Estimated by a model fitted to DFT

Crystal	Space group	Case	Theory	Result
wurtzite AlN	P6_3mc	pair made of a Lu atom occupying an Al lattice site and a H interstitial defect	ML-HSE	E_bind for (Lu(Al)–H(i))^{-1} formed from Lu(Al)^{0} + H(i)^{-1} (positive means attraction) 0.5 eV
monoclinic ZrO2	-	pair made of a Co interstitial defect and a N interstitial defect	ML-predicted HSE	E_bind for Fermi level at the conduction band minimum (positive means attraction) 0.24 eV
tetragonal rutile SnO2	-	pair made of a Nb atom occupying a Sn lattice site and a P atom occupying an O lattice site	estimated HSE	E_bind for Fermi level at the conduction band minimum (positive means attraction) 0.83 eV
m-HfO2	-	pair made of an In atom occupying a Hf lattice site and a Se atom occupying an O lattice site	ML-predicted HSE	E_bind for neutral pair from neutral constituents (positive means attraction) 1.79 eV
α-quartz SiO2	P3_221	pair made of an As atom occupying a Si lattice site and a Na atom occupying a Si lattice site	ML-estimated HSE	E_bind for (As(Si)–Na(Si))^{0} formed from As(Si)^{+1} + Na(Si)^{-1} (positive means attraction) 2.04 eV
monoclinic Ga2O3	-	pair made of a Ti atom occupying a Ga lattice site and a Cr interstitial defect	surrogate HSE	E_bind for (Ti(Ga)–Cr(i))^{+2} formed from Ti(Ga)^{+1} + Cr(i)^{+1} (positive means attraction) -0.4 eV
β-Si3N4	P6_3/m	pair made of a Nb atom occupying a Si lattice site and a Sn atom occupying a Si lattice site	ML-predicted HSE	E_bind for Fermi level in the middle of the gap (positive means attraction) 0.07 eV
rutile GeO2	P4_2/mnm	pair made of an As atom occupying a Ge lattice site and a Ca atom occupying a Ge lattice site	ML-HSE	E_bind for (As(Ge)–Ca(Ge))^{+2} formed from As(Ge)^{+1} + Ca(Ge)^{+1} (positive means attraction) 0.22 eV